Calculated results with some random noise added

| Crystal | System | Method | Transition level above valence band (+1/0) [eV] |
|---|---|---|---|
| monoclinic HfO2 | Si_Hf-Si_Hf pair | approximate HSE06 | 0.96 |